| crystal | symmetry | theory | ratio of absorption cross-section to particle volume for a small sphere suspended in water at wavelengths of 400 to 700 nm [μm²/μm³] |
|---|---|---|---|
| Ga8Ir8Pd3Pt20Rh | #99 | ML-DFT (r2SCAN) | 12.6 |
| Zr6CuZn | Pm-3 | ML-DFT (r2SCAN) | 15.2 |
| Y2Ir3Zn | #166 | ML-DFT (r2SCAN) | 13.7 |
| Ca2Ir2B2C | #12 | ML-DFT (r2SCAN) | 14.8 |
| TiNb2Fe | #123 | ML-DFT (r2SCAN) | 11.6 |
| Zr2Zn7Al | P-4m2 | ML-DFT (r2SCAN) | 14.7 |
| Y2Cu3AuSn4 | #115 | ML-DFT (r2SCAN) | 14.2 |
| NbTaWMo2 | #11 | ML-DFT (r2SCAN) | 11.2 |
| MnAlN | I4/mmm | ML-DFT (r2SCAN) | 16.6 |
| Zr3Ta8In2Ni6Rh3 | Cmm2 | ML-DFT (r2SCAN) | 11.6 |
| Zr4TiNb2Cu3Ir3 | #166 | ML-DFT (r2SCAN) | 13.0 |
| NiAg6Pt | #123 | ML-DFT (r2SCAN) | 23.9 |
| Zr2IrSi | #38 | ML-DFT (r2SCAN) | 13.9 |
| Hf6BeB4C4 | #35 | ML-DFT (r2SCAN) | 12.9 |
| Sc3PdAl3Si2 | #189 | ML-DFT (r2SCAN) | 12.0 |
| Sr4Ag3Bi8 | #115 | ML-r²SCAN+rVV10 | 30.6 |